Compound; Symmetry; Functional; DOS spin polarization at EF [%]
Al2 Mg1 Ni1 O4; No. 123; ML-r2SCAN; -40
Ba1 Cr5 S8; No. 12; ML-r2SCAN; 100
Fe7 N2 W1; No. 225; ML-r2SCAN; -61
Ca3 Hf2 Ni6 Sn8 Sr1; No. 129; ML-r2SCAN; 3
Hf3Au2Ni; Cmmm; ML-r2SCAN; 2
Mg3Ti30Zn12Ni14; I4/mmm; ML-r2SCAN; 4
Fe2 Ge1 Sn1; No. 15; ML-r2SCAN; -16
Mn6CoIr; Cmmm; ML-r2SCAN; -15